Estimates, from a fitted model

# ML-estimated band gap [eV]; ML-estimated Young's modulus [GPa]; ML-estimated Debye temperature θ_D [K]; ML-estimated optical dielectric constant
Mg3MoN4, 3.10 150 584 4.93
KAg3Sb2Te5, 0.66 33 142 15.3
Rb2Al3SbO8, 5.12 90 400 2.53
Na2Cd3(SeO3)4, 4.75 54 285 3.25
RbErTe2 [P-421m, tetragonal], 2.32 45 173 5.9
In4As2Se2S7, 2.06 38 202 7.1
Cs2NaBiBr6 [Fm-3m], 2.62 22 137 3.70
Ag2Ga2GeSe6, 1.96 49 202 7.2
AgInGeSe4, 1.69 43 187 7.4
Be3Mg5Te5Se3, 3.30 52 251 5.3
ZnTe0.4S0.6, 2.64 77 277 6.1
Cs0.25Rb0.75CaBr3, 6.28 21 152 2.73
Zn0.76Hg0.24Se, 1.49 65 228 6.8
Nb2SI2O11, 3.04 72 298 4.28
Ba0.8Sr0.2S, 3.68 68 250 4.45
CsPSe2O7, 4.92 45 266 3.06
Cs12Cu3Sb4I30, 1.25 15 103 5.2
Ba2Cu3Ge3C14N16, 3.87 21 218 2.56
Ba2BiAlTe5, 1.15 42 164 8.7
CsVGa2Se2O10, 3.16 58 302 3.31
SrIr4In1.92Sn0.08Ge4, 0.23 160 276 22.9
Ba0.9Cd0.1Sn2S3, 1.81 45 208 8.3
Ag0.9Na0.1GaSe2, 1.83 45 196 6.7
Ce2HfBr6O21, 3.67 49 254 3.51